These calculated values have been blurred a little, so none is exact.

At the approximate DFT-HSE06 level, the association energy (energy cost of separating the pair) for neutral defects for the Sr–vacancy complex (SrLa–VLa) in rhombohedral perovskite lanthanum aluminum oxide (remark: Sr_La–v_La(0) has rearranged away from the named sites; the host may rearrange around Sr_La–v_La(0)) is about 1.27 eV.
The short answer is that the approximate DFT-HSE06 association energy (energy cost of separating the pair) for neutral defects for the Li–S complex (LiGa–SO) in beta-gallia (C2/m, No. 12) is 2.5 eV.
For the P–vacancy complex (PC–VSi) in 4H-carborundum (remark: P_C–v_Si(0) can rearrange into a lower defect; P_C–v_Si can rearrange into a lower defect; v_Si can rearrange into a lower defect), we find the approximate DFT-HSE06 association energy (energy cost of separating the pair) for neutral defects to be about 5.19 eV.
For a system consisting of C on O's site next to N on O's site in bixbyite In2O3 (Ia-3), the approximate DFT-HSE06 association energy (energy cost of separating the pair) for neutral defects is about 3.53 eV.
For the association energy (energy cost of separating the pair) for neutral defects for the F–H complex (F_i–H_i) in hexagonal gallium(III) nitride (remark: F_i–H_i can rearrange into a lower defect; F_i can rearrange into a lower defect), the approximate DFT-HSE06 value is about 3.77 eV.
For the association energy (energy cost of separating the pair) for neutral defects of the Si–Si complex (SiHf–SiHf) in ordered Hf0.5Zr0.5O2 (Pc, No. 7, compositionally ordered alloy), approximate DFT-HSE06 yields about 0.95 eV.
The approximate DFT-HSE06 number for the association energy (energy cost of separating the pair) for neutral defects of a gallium–oxygen divacancy (VGa–VO) in InGaZnO4 (indium gallium zinc oxide) (P2/m, No. 10, compositionally ordered alloy) (remark: the host may rearrange around v_Ga(0); v_Ga can rearrange into a lower defect) is 4.37 eV.
For the Cl–N complex (ClS–NS) in tungstenite (tungsten disulphide) (P63/mmc, No. 194), approximate DFT-HSE06 gives the association energy (energy cost of separating the pair) for neutral defects as about 1.85 eV.
As for the C–La complex (CO–LaHf) in HfO2 (hafnium dioxide) (Pca21, No. 29), the association energy (energy cost of separating the pair) for neutral defects with approximate DFT-HSE06 comes out at 3.46 eV.
In the approximate DFT-HSE06 description of Al on Ge's site next to P on Ge's site in α-quartz GeO2 (P3121), the association energy (energy cost of separating the pair) for neutral defects is 4.73 eV.
Approximate DFT-HSE06 association energy (energy cost of separating the pair) for neutral defects for the Ge–H complex (Ge_Ga–H_i) in monoclinic gallia: 0.38 eV.
The approximate DFT-HSE06 association energy (energy cost of separating the pair) for neutral defects for the Ga–Ga complex (GaCd–GaCd) in cubic cadmium(II) telluride is 0.8 eV.
The approximate DFT-HSE06 functional places the association energy (energy cost of separating the pair) for neutral defects for Te on As's site next to a vacancy of Al in zinc-blende AlAs (F-43m) (remark: v_Al can rearrange into a lower defect) at about 2.40 eV.
The approximate DFT-HSE06 prediction for the association energy (energy cost of separating the pair) for neutral defects of the Sr–Ta complex (SrZr–TaZr) in monoclinic zirconium oxide (remark: the host may rearrange around Sr_Zr(0)) is 3.62 eV.
In the approximate DFT-HSE06 description of the Na–Y complex (NaSn–YSn) in romarchite (stannous oxide), the association energy (energy cost of separating the pair) for neutral defects is 0.94 eV.
